Estimated by a model fitted to DFT

Q: What does ML-estimated HSE06 give for the Hf-Hf pair (Hf_W–Hf_W) in 2H-WSe₂ (P6₃/mmc) (remark: shallow levels aren't counted)?
A: The E_CBM - E(2-/3-) is 0.27 eV.

Q: What does ML-estimated HSE06 give for the Si-Mn pair (Si_Mo–Mnᵢ) in 2H-MoS₂?
A: The association energy for neutral pair from neutral constituents (energy cost of separating the pair) is 3.43 eV.

Task: estimate the estimated HSE06 result for the F-P pair (F_O–P_Hf) in monoclinic ZrHfO₄ (Pc) (an ordered alloy).
Answer: association energy for Fermi level at the host's own trapped hole's level (energy cost of separating the pair) 0.34 eV

Task: estimate the surrogate HSE06 result for the vacancy-Cu pair (V_O–Cuᵢ) in wurtzite ZnO (P6₃mc) (remark: shallow levels aren't counted).
Answer: E(3+/1+) - E_VBM 0.97 eV

Task: estimate the ML-estimated HSE06 result for the C-H pair (C_O–Hᵢ) in rutile SnO₂ (P4₂/mnm).
Answer: association energy for C_O•••• + Hᵢ• → (C_O-Hᵢ)••••• (energy cost of separating the pair) -1.11 eV

Task: estimate the ML-predicted HSE06 result for Zn migration by the interstitial mechanism in Si2N2O (Cmc21) (orthorhombic, charge +1).
Answer: migration barrier 0.45 eV

Task: estimate the estimated r2SCAN result for interstitial vanadium diffusion in cubic GaSb (F4̄3m) (zinc-blende, q=0).
Answer: migration barrier 0.91 eV

Task: estimate the ML-estimated HSE06 result for the F-Ni pair (F_O–Ni_Zr) in monoclinic ZrO₂ (P2₁/c).
Answer: association energy for F_O• + Ni_Zr× → (F_O-Ni_Zr)• (energy cost of separating the pair) 0.26 eV

Q: What does ML-estimated HSE06 give for the N-S pair (N_O–S_O) in theta-Al₂O₃ (C2/m) (remark: shallow levels aren't counted)?
A: The E(3+/2+) - E_VBM is 0.86 eV.

Q: What does ML-predicted HSE06 give for the Al-N pair (Al_Si–Nᵢ) in α-quartz SiO₂ (P3₂21)?
A: The association energy for neutral pair from neutral constituents (energy cost of separating the pair) is 3.07 eV.

Q: What does ML-estimated HSE06 give for the W-Mn pair (W_In–Mnᵢ) in monoclinic ZnGaInO₄ (P2/m) (an ordered alloy)?
A: The association energy for neutral pair from neutral constituents (energy cost of separating the pair) is 0.59 eV.

Task: estimate the ML-estimated HSE06 result for the Fe-vacancy pair (Fe_Al–V_Al) in wurtzite AlN.
Answer: association energy for Fe_Al× + V_Al′ → (Fe_Al-V_Al)′ (energy cost of separating the pair) 0.38 eV